This document contains no calculations or measurements, only machine-learned estimates of what each named method would give. Some random noise has been added.

Surrogate r2SCAN+rVV10 predicts the work of adhesion (energy per area to part the interface into relaxed surfaces, leaving the impurity where the energy is lower) for Mg(0001)/MgO(001) (rock salt structure) with Cl at an areal density of 3.1 nm^-2 between film and substrate (remark: this method failed a lab check: a work of adhesion's change between two substrates) to be 0.53 J/m2.
We report the surrogate r2SCAN bulk-to-interface segregation energy for a single Sn atom replacing Si located at the Si(001)/NbB boundary (remark: an idealized interface) as about -0.2 eV.
Here the pair binding strength (energy by which the neutral pair lies below its separate neutral constituents) for Mn at a site normally held by In and one As atom in place of a host In atom in adjacent positions in the zinc-blende InP lattice is given by surrogate HSE06 as 0.85 eV.
Checked the surrogate HSE06 pairwise binding energy for a complex of In at a site normally held by Ge and substitutional N on the Ge site at nearest-neighbour separation in SiGe, ordered as zinc blende (the real alloy is random) (remark: all defects neutral) and got about 1.35 eV.
The surrogate r2SCAN functional places the interfacial segregation energy for a single As atom replacing Si where NbH2 meets Si(110) (remark: an idealized interface) at -0.77 eV.
Applied to substitutional Se on the O site and one As atom in place of a host Be atom on neighbouring sites in wurtzite BeO, surrogate HSE06 gives the binding energy (separated minus paired, all defects neutral) as 1.3 eV.
[surrogate HSE06] The binding energy (neutral pair relative to its separate neutral parts, positive if bound) for the Cr-on-Te substitution directly beside an added Ag atom on top of the layer in monolayer MoTe2 is about 2.9 eV.
For Cr(110) deposited over H at a dose of 3.1e14 cm^-2 on Zr-ended 211 MAX-type Zr2SnC(0001) (remark: this method has passed no lab check, and failed one on pairs that react), we find the surrogate r2SCAN+rVV10 work of separation to be about 4.01 J/m2.
[surrogate r2SCAN] The relaxed separation work (lower of the values for leaving the impurity on the film or on the substrate) for the Rh(111)-on-wurtzite-type ZnO(10-10) interface carrying 3.0e14 N atoms per square centimetre (remark: not checked against measurements) is 1.0 J/m2.
In surrogate HSE06, the defect-pair binding energy associated with interstitial Pt and one N atom in an interstitial position side by side in 4H-SiC (remark: all defects neutral) is 3.5 eV.
At the surrogate HSE06 level, the pair binding energy (neutral charge states, negative if unbound) for a single Sn atom replacing Si and one Ru atom in place of a host Ge atom in adjacent positions in the SiGe lattice is about 0.0 eV.
Question: For Mn at an interstitial site where amorphous Al0.7Ca0.3O1.35 meets SiGe3(001) (remark: an idealized interface; a learned potential made the glass), what is the dopant segregation energy in surrogate r2SCAN? Answer: about -0.74 eV.
For the work of separation after relaxation of Au(001) on ZrSiO4(101) (zircon structure) with 6.8e14 Zr atoms per square centimetre where the two meet (remark: not checked against measurements), surrogate r2SCAN yields about 2.0 J/m².
System: Sn(100) on β-silicon nitride-type Si3N4(0001) with B at 0.38 monolayer coverage trapped beneath the film (remark: not checked against measurements); functional: surrogate r2SCAN; relaxed work of separation (cost per unit area of detaching the film, with the impurity on the more favourable face): 0.3 J/m2.
